A fitted model's guesses for materials that may not exist (not first-principles results)

Calculations on CoSi(100)/4H SiC(0001)A with ML-r²SCAN+rVV10 with HSE06 band edges (remark: this method failed a lab check) yield a Φ_Bn of 1.75 eV. Calculations on CuAu3(110)/GeSe(100) with ML-r²SCAN+rVV10 with HSE06 band edges (remark: this method failed a lab check) yield a Φ_Bn of 0.65 eV. With ML-r²SCAN+rVV10 with HSE06 band edges, we obtain for P-3m1 PdTe2(0001) on F-43m GaP(100) (remark: this method failed a lab check) a Φ_Bn of 1.57 eV. Calculations on Na(100)/K2Te(110) with ML-r²SCAN+rVV10 with HSE06 band edges (remark: this method failed a lab check) yield a Φ_Bn of 0.41 eV. Calculations on Au(100)/ZrOS(100) with ML-r²SCAN+rVV10 with HSE06 band edges (remark: this method failed a lab check) yield a Φ_Bn of 1.59 eV. With ML-r²SCAN+rVV10 with HSE06 band edges, we obtain for Ti3AlC(111)/rhombohedral Ga2O3(0001) (remark: this method failed a lab check) a Φ_Bn of 0.45 eV. With ML-r²SCAN+rVV10 with HSE06 band edges, we obtain for Mo(110)/BaSiO3(001) (remark: this method failed a lab check) a Φ_Bn of 1.61 eV. With ML-r²SCAN+rVV10 with HSE06 band edges, we obtain for RuAl(110)/CaTiO3(010) (remark: this method failed a lab check) a Φ_Bn of 0.65 eV. With ML-r²SCAN+rVV10 with HSE06 band edges, we obtain for Fm-3m TaC(100) on Fm-3m Be2C(111) (remark: this method failed a lab check) a Φ_Bn of 1.15 eV. With ML-r²SCAN+rVV10 with HSE06 band edges, we obtain for VN(100)/BaGeO3(001) (remark: this method failed a lab check) a Φ_Bn of 0.63 eV. Calculations on Nb5B6(010)/Cu2CdGeS4(010) with ML-r²SCAN+rVV10 with HSE06 band edges (remark: this method failed a lab check) yield a Φ_Bn of 0.75 eV. With ML-r²SCAN+rVV10 with HSE06 band edges, we obtain for hexagonal C(0001)/ε-GaSe(0001) (remark: this method failed a lab check) a Φ_Bn of 0.78 eV.